Estimates for ideal, clean interfaces

{"compound": "rhombohedral Pt3Te4 (0001)/tetragonal LaOCl (001) stack", "method": "ML-r²SCAN+rVV10", "remark": "this method failed a lab check: work of separation", "interface separation energy [J/m^2]": 0.23}